Estimated by a model fitted to DFT

{"compound": "cubic sodium selenide (111)/cubic cadmium telluride (111)B junction", "method": "ML-estimated r2SCAN+rVV10", "work of separation (WoS) [J/m²]": 0.64}
{"compound": "orthorhombic Y3Ge4(001)/hexagonal rhenium(10-10) junction", "method": "ML-estimated r2SCAN+rVV10", "work of separation (WoS) [J/m²]": 3.16}
{"compound": "cubic aluminum arsenide (110)/rhombohedral RbSmSe2(10-11) junction", "method": "ML-estimated r2SCAN+rVV10", "work of separation (WoS) [J/m²]": 0.33}
{"compound": "γ′-Cu3Al(001)/orthorhombic Pd3Te2(110) junction", "method": "ML-estimated r2SCAN+rVV10", "work of separation (WoS) [J/m²]": 2.4}
{"compound": "rock-salt terbium arsenide (100)/orthorhombic CaAg(001) junction", "method": "ML-estimated r2SCAN+rVV10", "work of separation (WoS) [J/m²]": 1.42}
{"compound": "double perovskite tricalcium tungstate (001)/tetragonal zinc cyanamide (100) junction", "method": "ML-estimated r2SCAN+rVV10", "work of separation (WoS) [J/m²]": 0.89}
{"compound": "lanthanum(111)/YLF(112) (scheelite type)", "method": "ML-estimated r2SCAN+rVV10", "remark": "this method failed a lab check: a work of adhesion's change between two substrates", "interfacial cleavage energy [J/m²]": 0.71}
{"compound": "marcasite-type copper diselenide (001)/cubic ZrIr3(100) junction", "method": "ML-estimated r2SCAN+rVV10", "work of separation (WoS) [J/m²]": 3.59}
{"compound": "cubic niobium-tin(110)/antifluorite sodium telluride (110) junction", "method": "ML-estimated r2SCAN+rVV10", "remark": "this method failed a lab check: work of separation", "work of separation (WoS) [J/m²]": 1.27}
{"compound": "P42/n Nb3Si(110) on P63/mmc LiO(11-20)", "method": "ML-estimated r2SCAN+rVV10", "remark": "this method failed a lab check: work of separation", "work of separation (WoS) [J/m²]": 6.25}
{"compound": "hexagonal zinc oxide (10-10)/cubic magnesium selenide (100) junction", "method": "ML-estimated r2SCAN+rVV10", "work of separation (WoS) [J/m²]": 0.89}
{"compound": "cubic MgAu(110)/L10 platinum manganese (101) junction", "method": "ML-estimated r2SCAN+rVV10", "work of separation (WoS) [J/m²]": 2.5}
{"compound": "Cmcm YSi(010) on Cmcm ZrGe2(021)", "method": "ML-estimated r2SCAN+rVV10", "work of separation (WoS) [J/m²]": 2.07}
{"compound": "cubic LaRh2(100)/cubic PdCu3(100) junction", "method": "ML-estimated r2SCAN+rVV10", "work of separation (WoS) [J/m²]": 3.42}
{"compound": "B2 ErMg(100)/hexagonal technetium(10-10) junction", "method": "ML-estimated r2SCAN+rVV10", "work of separation (WoS) [J/m²]": 3.43}
{"compound": "orthorhombic scandium monosilicide (111)/fcc copper(111) junction", "method": "ML-estimated r2SCAN+rVV10", "work of separation (WoS) [J/m²]": 2.8}
{"compound": "orthorhombic calcium metaborate (001)/cubic indium arsenide (110) junction", "method": "ML-estimated r2SCAN+rVV10", "work of separation (WoS) [J/m²]": 0.42}
{"compound": "rhombohedral boron subphosphide (10-11)/rhombohedral RbSmSe2(10-14) junction", "method": "ML-estimated r2SCAN+rVV10", "work of separation (WoS) [J/m²]": 1.16}
{"compound": "rhombohedral strontium nitride iodide (0001)/hexagonal molybdenum diselenide (0001) junction", "method": "ML-estimated r2SCAN+rVV10", "work of separation (WoS) [J/m²]": 0.19}
{"compound": "hexagonal tantalum disilicide (10-10)/orthorhombic Pd3S(110) junction", "method": "ML-estimated r2SCAN+rVV10", "work of separation (WoS) [J/m²]": 4.22}
{"compound": "P-6m2 WN(10-12) on Fm-3m ThP(100)", "method": "ML-estimated r2SCAN+rVV10", "work of separation (WoS) [J/m²]": 3.25}
{"compound": "L21 Co2MnAl(100)/cubic ceria(111) junction", "method": "ML-estimated r2SCAN+rVV10", "remark": "this method failed a lab check: work of separation", "work of separation (WoS) [J/m²]": 2.38}
{"compound": "α-Pt2Si(112)/hexagonal magnesium(0001) junction", "method": "ML-estimated r2SCAN+rVV10", "work of separation (WoS) [J/m²]": 2.83}
{"compound": "cubic barium stannate (110)/δ-ZnCl2(010) junction", "method": "ML-estimated r2SCAN+rVV10", "work of separation (WoS) [J/m²]": 1.25}
{"compound": "Pm-3m TmIn3(100) on P213 PdGa(100)", "method": "ML-estimated r2SCAN+rVV10", "work of separation (WoS) [J/m²]": 2.11}
{"compound": "orthorhombic Pd7Se4(010)/bcc potassium(100) junction", "method": "ML-estimated r2SCAN+rVV10", "work of separation (WoS) [J/m²]": 1.42}
{"compound": "Fm-3m ThN(100) on Cmcm CaPtO3(110)", "method": "ML-estimated r2SCAN+rVV10", "remark": "this method failed a lab check: work of separation", "work of separation (WoS) [J/m²]": 5.08}
{"compound": "fcc aluminum(111)/trigonal titanium ditelluride (0001) junction", "method": "ML-estimated r2SCAN+rVV10", "work of separation (WoS) [J/m²]": 0.61}
{"compound": "C15 LuIr2(111)/cubic strontium manganite (111) junction", "method": "ML-estimated r2SCAN+rVV10", "remark": "this method failed a lab check: work of separation", "work of separation (WoS) [J/m²]": 3.98}
{"compound": "orthorhombic iridium monosilicide (011)/rhombohedral RbHoSe2(0001) junction", "method": "ML-estimated r2SCAN+rVV10", "remark": "this method failed a lab check: work of separation", "work of separation (WoS) [J/m²]": 0.34}
{"compound": "Pm-3m PrCd(111) on Fm-3m Na2S(111)", "method": "ML-estimated r2SCAN+rVV10", "remark": "this method failed a lab check: work of separation", "work of separation (WoS) [J/m²]": 0.72}
{"compound": "orthorhombic germanium monosulfide (100)/rhombohedral RbNdSe2(10-14) junction", "method": "ML-estimated r2SCAN+rVV10", "work of separation (WoS) [J/m²]": 0.43}